| crystal | space group | functional | total (electronic + ionic) dielectric constant |
|---|---|---|---|
| Sr₆Nb₂V₄O₂₁ | Cmc2₁, #36 | ML-r2SCAN | 33.2 |
| ordered Al₂Si₈Te₀.₅S₁₈.₅ | R-3, #148 | ML-r2SCAN and r2SCAN+rVV10 | 7.4 |
| CaSc4Si3O13 | P63 | ML-r2SCAN | 13.7 |
| SrCaSn | Pnma, #62 | ML-r2SCAN | 23.0 |
| Cs₂GdYTe₄ | P-3m1, #164 | ML-r2SCAN and r2SCAN+rVV10 | 11.8 |
| TlIn2WF8 | C2/m | ML-r2SCAN+U and HSE06 | 18.8 |
| CuGa₃O₆ | R3, #146 | ML-r2SCAN | 17.2 |
| ordered Ga₀.₅Al₁.₅Te₃ | P1, #1 | ML-r2SCAN and r2SCAN+rVV10 | 10.4 |
| CaSnSiO₅ | C2/c, #15 | ML-r2SCAN | 15.0 |
| ordered Cs₀.₅Rb₀.₅Y₂TlSe₂S₂ | C2, #5 | ML-r2SCAN+rVV10, with PBEsol+U's ε∞ | 16.5 |
| KNa₂Tl₂InS₉ | P-1, #2 | ML-r2SCAN+rVV10 and PBEsol+U | 13.8 |
| Hg₂MgTe₂Se | Cmc2₁, #36 | ML-r2SCAN and r2SCAN+rVV10 | 14.9 |